Estimates from a network trained on simulations for possibly hypothetical materials.

Q: What does ML-r²SCAN give for RaAl$_{2}$Br$_{8}$ (#15)?
A: The hole mass is 5.6 m_e.

Q: What does ML-r²SCAN give for Sn3Hg2Ge2Pt2O16 (P21)?
A: The hole mass is 5.1 m_e.

Q: What does ML-r²SCAN give for NaPb$_{2}$AtO$_{6}$ (#146)?
A: The hole mass is 2.32 m_e.

Q: What does ML-r²SCAN give for Er$_{2}$Lu$_{4}$S$_{6}$O$_{3}$ (#6)?
A: The hole mass is 0.79 m_e.